According to ML-r²SCAN, Be2PdSe2S (111) (P-4m2, tetragonal) (from the bulk band edges) has an E_vac − E_VBM of 5.68 eV.
At the ML-HSE level, amorphous Mg45Si29Sc26 oxide (remark: a learned potential made the glass) shows an estimated bandgap energy with band tails included of 5.37 eV.
According to ML-r²SCAN, Ba2TiCu3S3O4 (010) (Ima2, orthorhombic) has a surface energy σ of 0.54 J/m^2.
According to ML-r2SCAN+rVV10, C13H14BrNO3 (C2, monoclinic) has an estimated band-gap energy of 3.52 eV.